# Output of a DFT surrogate (not calculations)

With ML-r2SCAN+rVV10, quasi-harmonic to first order, we obtain for CaGaS3 (Pna21) a mean linear thermal expansion at 300 K by r2SCAN of 12 10⁻⁶/K.
With ML-r2SCAN+rVV10, we obtain for a-SiAsSbSe (atomic ratio Si:As:Sb:Se = 38:19:8:35) (remark: a learned potential made the glass) a formation energy of -0.1 eV/atom.